ML estimates for known or invented materials (not calculations):

Compound & Symmetry & Theory & Remark & Result \\
\hline
orthorhombic Co2Mg2LiO6 & Pna21, #33 & ML-r2SCAN+U & without LO-TO splitting & highest phonon wavenumber at q = 0 (without LO–TO splitting) 671 cm⁻¹ \\
hexagonal copper(I) gallium oxide & P63/mmc, #194 & ML-r2SCAN+U+rVV10 and HSE06 & - & static dielectric constant ε0 9.1 \\